Values estimated by a neural network for possibly hypothetical materials (not first-principles results).

- Pt<sub>2</sub>B (0001) (P6<sub>3</sub>/mmc) on NaCl (100) (Fm-3m): ML-r2SCAN+rVV10 with HSE06 band edges (remark: this method failed a lab check) electron injection barrier 2.94 eV
- Zr (0001) (P6<sub>3</sub>/mmc) on Li<sub>3</sub>N (10-10) (P6/mmm): ML-r2SCAN+rVV10 with HSE06 band edges (remark: this method failed a lab check) electron injection barrier 0.07 eV
- Pm-3m MgAg(100) on P-4m2 AlInAs2(100) [zincblende (110)]: ML-r2SCAN+rVV10 with HSE06 band edges (remark: this method failed a lab check) electron injection barrier 0.63 eV
- TiAl (001) (P4/mmm) on Cu<sub>2</sub>SnS<sub>3</sub> (010) (Cc): ML-r2SCAN+rVV10 with HSE06 band edges (remark: this method failed a lab check) electron injection barrier -0.19 eV
- Pt (110) (Fm-3m) on BaSi<sub>2</sub>O<sub>5</sub> (100) (Pnma): ML-r2SCAN+rVV10 with HSE06 band edges (remark: this method failed a lab check) electron injection barrier 2.93 eV
- TiC (100) (Fm-3m) on GaSb (110) (F-43m): ML-r2SCAN+rVV10 with HSE06 band edges (remark: this method failed a lab check) electron injection barrier 0.38 eV
- Cr<sub>5</sub>B<sub>3</sub> (001) (I4/mcm) on BaGeF<sub>6</sub> (10-10) (R-3m): ML-r2SCAN+rVV10 with HSE06 band edges (remark: this method failed a lab check) electron injection barrier 1.39 eV
- Pt (100) (Fm-3m) on ScAlN<sub>2</sub> (010) (Pmc2<sub>1</sub>) [wurtzite (10-10)]: ML-r2SCAN+rVV10 with HSE06 band edges (remark: this method failed a lab check) electron injection barrier 2.67 eV
- NiSi (011) (Pnma) on MgO (100) (Fm-3m): ML-r2SCAN+rVV10 with HSE06 band edges (remark: this method failed a lab check) electron injection barrier 2.74 eV
- Ta<sub>2</sub>B (001) (I4/mcm) on YAlO<sub>3</sub> (001) (Pnma), lattice match 2: ML-r2SCAN+rVV10 with HSE06 band edges (remark: this method failed a lab check) electron injection barrier 2.84 eV
- Pm-3m ScAl3(100) on Fd-3m C(111), fit 3: ML-r2SCAN+rVV10 with HSE06 band edges (remark: this method failed a lab check) electron injection barrier 4.23 eV
- P4/mmm MnPt(001) on F-43m ZnS(110): ML-r2SCAN+rVV10 with HSE06 band edges (remark: this method failed a lab check) electron injection barrier 1.26 eV